Q: What does ML-r2SCAN+rVV10 give for monolayer phosphorene on 1T-TaS2?
A: The unrelaxed W$_{sep}$ is 0.31 J/m^2.

Task: estimate the ML-r2SCAN+rVV10 result for monolayer α-In2Se3 (tetrahedral In down) on Pb(111).
Answer: unrelaxed W$_{sep}$ 0.33 J/m^2

Q: What does ML-r2SCAN+rVV10 give for ML MoSSe (Se side down)/ZrSiSe?
A: The unrelaxed W$_{sep}$ is 0.30 J/m^2.

Task: estimate the ML-r2SCAN+rVV10 result for ML ZrNCl/Ru (10-10).
Answer: unrelaxed W$_{sep}$ 0.59 J/m^2

Q: What does ML-r2SCAN+rVV10 give for ML BiOI/Ag (100)?
A: The unrelaxed W$_{sep}$ is 0.50 J/m^2.

Task: estimate the ML-r2SCAN+rVV10 result for ML MoSSe (S side down)/Y (0001).
Answer: unrelaxed W$_{sep}$ 2.52 J/m^2

Q: What does ML-r2SCAN+rVV10 give for ML SnO/ZrSiSe?
A: The unrelaxed W$_{sep}$ is 0.34 J/m^2.

Task: estimate the ML-r2SCAN+rVV10 result for monolayer HfS2 on Zn(0001).
Answer: unrelaxed W$_{sep}$ 0.47 J/m^2

Q: What does ML-r2SCAN+rVV10 give for ML SnS/CoSi$_2$ (110)?
A: The unrelaxed W$_{sep}$ is 1.46 J/m^2.

Task: estimate the ML-r2SCAN+rVV10 result for ML GaSe/As (0001).
Answer: unrelaxed W$_{sep}$ 0.24 J/m^2

Task: estimate the ML-r2SCAN+rVV10 result for monolayer MoTe2 on 1T-TaSe2.
Answer: unrelaxed W$_{sep}$ 0.33 J/m^2

Q: What does ML-r2SCAN+rVV10 give for monolayer BiOBr on Cu(100)?
A: The unrelaxed W$_{sep}$ is 0.50 J/m^2.

Task: estimate the ML-r2SCAN+rVV10 result for ML HfSe$_2$/TiN (110).
Answer: unrelaxed W$_{sep}$ 1.35 J/m^2

Task: estimate the ML-r2SCAN+rVV10 result for ML arsenene/W (110).
Answer: unrelaxed W$_{sep}$ 2.21 J/m^2

Task: estimate the ML-r2SCAN+rVV10 result for ML α-In$_2$Se$_3$ (octahedral In down)/RuO$_2$ (110).
Answer: unrelaxed W$_{sep}$ 0.48 J/m^2

Task: estimate the ML-r2SCAN+rVV10 result for ML ZrS$_2$/TaN (100).
Answer: unrelaxed W$_{sep}$ 2.10 J/m^2

Task: estimate the ML-r2SCAN+rVV10 result for ML GeS/ZrSiS.
Answer: unrelaxed W$_{sep}$ 0.32 J/m^2

Task: estimate the ML-r2SCAN+rVV10 result for ML h-BN/Fe (110).
Answer: unrelaxed W$_{sep}$ 1.15 J/m^2

Task: estimate the ML-r2SCAN+rVV10 result for ML MoSSe (S side down)/HfN (100).
Answer: unrelaxed W$_{sep}$ 1.66 J/m^2

Q: What does ML-r2SCAN+rVV10 give for ML WSi$_2$N$_4$/1T-TaSe$_2$?
A: The unrelaxed W$_{sep}$ is 0.31 J/m^2.

Q: What does ML-r2SCAN+rVV10 give for ML ZrNCl/graphite?
A: The unrelaxed W$_{sep}$ is 0.29 J/m^2.

Task: estimate the ML-r2SCAN+rVV10 result for ML WSSe (S side down)/Ti$_2$CCl$_2$.
Answer: unrelaxed W$_{sep}$ 0.29 J/m^2

Q: What does ML-r2SCAN+rVV10 give for ML ZrS$_2$/Sn (101)?
A: The unrelaxed W$_{sep}$ is 0.47 J/m^2.

Task: estimate the ML-r2SCAN+rVV10 result for monolayer WSSe (S side down) on Hf(0001).
Answer: unrelaxed W$_{sep}$ 2.71 J/m^2

Task: estimate the ML-r2SCAN+rVV10 result for ML SnS/TaS$_2$.
Answer: unrelaxed W$_{sep}$ 0.44 J/m^2

Task: estimate the ML-r2SCAN+rVV10 result for ML phosphorene/TaS$_2$.
Answer: unrelaxed W$_{sep}$ 0.33 J/m^2

Q: What does ML-r2SCAN+rVV10 give for ML PtTe$_2$/Pt (110)?
A: The unrelaxed W$_{sep}$ is 2.17 J/m^2.

Task: estimate the ML-r2SCAN+rVV10 result for ML MoSi$_2$N$_4$/Pt (111).
Answer: unrelaxed W$_{sep}$ 0.55 J/m^2

Task: estimate the ML-r2SCAN+rVV10 result for monolayer WSi2N4 on Au(111).
Answer: unrelaxed W$_{sep}$ 0.49 J/m^2

Q: What does ML-r2SCAN+rVV10 give for ML MoSe$_2$/Mg (0001)?
A: The unrelaxed W$_{sep}$ is 0.50 J/m^2.

Q: What does ML-r2SCAN+rVV10 give for ML MoSSe (S side down)/HfSiS?
A: The unrelaxed W$_{sep}$ is 0.30 J/m^2.

Q: What does ML-r2SCAN+rVV10 give for monolayer MoSSe (S side down) on NbSe2?
A: The unrelaxed W$_{sep}$ is 0.31 J/m^2.